The numbers that follow are not calculations or measurements: all are machine-learned estimates of what the specified method would give. Some random noise has been added.

For the In(101)/zircon-type ScPO4(100) interface after the addition of O at 6.1 atoms per nm² (remark: not checked against measurements), the interfacial work of separation at the ML-predicted r2SCAN level of theory is 0.47 J/m2.
For a system consisting of W2C(111) (ζ-Fe2N structure) covered first with a sheet density of 6.8e14 B atoms per cm² and then with Sc(0001) (remark: this method has passed no lab check, and failed one on pairs that react), the ML-predicted r2SCAN+rVV10 relaxed interfacial work of separation is 4.0 J/m².
For the relaxed interfacial work of separation of the In(101)-on-B-type pentoxide-type Ta2O5(111) interface carrying F at a coverage of 1.10 ML (remark: not checked against measurements), ML-predicted r2SCAN yields 1.1 J/m².
For IrO2(101) (rutile structure) covered first with 2.0 atoms/nm² of Al and then with Rh(111) (remark: this method has passed no lab check, and failed one on pairs that react), we find the ML-predicted r2SCAN+rVV10 work of separation to be about 2.54 J/m².
The ML-predicted r2SCAN prediction for the relaxed separation energy per unit area of a layer of Cu(111) on a substrate of B-ended rhenium diboride-type ReB2(0001) with Ti at a coverage of 0.44 ML sandwiched between them (remark: not checked against measurements) is 2.8 J/m2.
Going by ML-predicted r2SCAN+rVV10, the interfacial work of separation (both surfaces relaxed, impurity retained by the one that binds it more strongly) for an overlayer of Fe(110) on β-NaFeO2-type MgSiN2(100) with a sheet density of 1.1e15 S atoms per cm² at the buried interface (remark: this method failed its lab check) should be 0.8 J/m².
For the W(110)/α-cristobalite-type SiO2(101) boundary decorated with an amount of Mg equivalent to 1/3 ML (remark: this method failed a lab check: a work of adhesion's change between two substrates), the work of separation after relaxation at the ML-predicted r2SCAN+rVV10 level of theory is about 0.52 J/m2.
